Estimated by a model fitted to DFT

NiAl(110) on CaWO4(001) (scheelite structure) by ML-predicted r²SCAN+rVV10 (remark: this method failed a lab check: a work of adhesion's change between two substrates) => interfacial work of separation 0.5 J/m^2